formula & functional & remark & unrelaxed work of separation [J/m²] \\
\hline
Ru3Ca on amorphous ZrO2 & ML-r2SCAN & a learned potential made the glass & 2.7 \\
crystalline Os$_3$Tc on top of a-ZrO$_2$ & ML-r2SCAN & a learned potential made the glass & 2.0 \\
crystalline Zr$_3$HfN$_4$ on top of a-HfO$_2$, with 2 interfacial O atoms per nm² & ML-r2SCAN & a learned potential made the glass & 3.9 \\
crystalline HfNbC$_2$ on top of a-HfO$_2$ & ML-r2SCAN & a learned potential made the glass & 1.9 \\
La$_3$Zr on top of a-HfO$_2$ & ML-r2SCAN & a learned potential made the glass & 3.2 \\
Al on top of a-ZrO$_2$, with 2 interfacial O atoms per nm² & ML-r2SCAN & a learned potential made the glass & 2.8 \\
crystalline Mo$_3$WC$_4$ on top of a-SiO$_2$ & ML-r2SCAN & a learned potential made the glass & 0.5 \\
BaY on top of a-Al$_2$O$_3$ & ML-r2SCAN & a learned potential made the glass & 2.6 \\
Ir$_3$Ta on top of a-HfO$_2$ & ML-r2SCAN & a learned potential made the glass & 2.6 \\
AuSi on top of a-ZrO$_2$ & ML-r2SCAN & a learned potential made the glass & 1.7 \\
crystalline GaNb on top of a-ZrO$_2$, with 4.5 interfacial O atoms per nm² & ML-r2SCAN & a learned potential made the glass & 3.2 \\
Sb3Al on amorphous HfSiO4 & ML-r2SCAN & a learned potential made the glass & 0.7 \\
Tl$_3$Ir on top of a-HfSiO$_4$ & ML-r2SCAN & a learned potential made the glass & 0.3 \\
ScNi on top of a-Al$_2$O$_3$ & ML-r2SCAN & a learned potential made the glass & 3.2 \\
AlTa on top of a-SiO$_2$ & ML-r2SCAN & a learned potential made the glass & 1.0 \\
Cu$_3$Os on top of a-ZrO$_2$ & ML-r2SCAN & a learned potential made the glass & 1.4 \\
Ru3Si on amorphous HfSiO4 & ML-r2SCAN & a learned potential made the glass & 1.0 \\
CuRe on top of a-Al$_2$O$_3$ & ML-r2SCAN & a learned potential made the glass & 1.3 \\
FeTa on amorphous SiO2 & ML-r2SCAN & a learned potential made the glass & 2.2 \\
SbAl on top of a-HfO$_2$ & ML-r2SCAN & a learned potential made the glass & 1.9 \\
crystalline CuIr on top of a-ZrO$_2$ & ML-r2SCAN & a learned potential made the glass & 1.4 \\
Al3Sb on amorphous HfO2 & ML-r2SCAN & a learned potential made the glass & 1.8 \\
crystalline Mo3Ta on amorphous HfSiO4 & ML-r2SCAN & a learned potential made the glass & 1.9 \\
Sn$_3$Lu on top of a-Al$_2$O$_3$ & ML-r2SCAN & a learned potential made the glass & 1.1 \\
Mn$_3$Pd on top of a-ZrO$_2$, with 4.5 interfacial O atoms per nm² & ML-r2SCAN & a learned potential made the glass & 2.7 \\
largely disordered Ti$_3$Ta on top of a-Al$_2$O$_3$ & ML-r2SCAN & a learned potential made the glass & 4.4 \\
MgSc on top of a-HfO$_2$ & ML-r2SCAN & a learned potential made the glass & 2.8 \\
Co on top of a-HfO$_2$, with 2 interfacial O atoms per nm² & ML-r2SCAN & a learned potential made the glass & 2.4 \\
crystalline NiN on amorphous Al2O3 & ML-r2SCAN & a learned potential made the glass & 1.2 \\
crystalline MoTaC2 on amorphous Al2O3 & ML-r2SCAN & a learned potential made the glass & 1.2 \\
crystalline MoSbC$_2$ on top of a-HfO$_2$ & ML-r2SCAN & a learned potential made the glass & 0.8 \\
CrIr on top of a-HfO$_2$, with 7 interfacial O atoms per nm² & ML-r2SCAN & a learned potential made the glass & 2.7 \\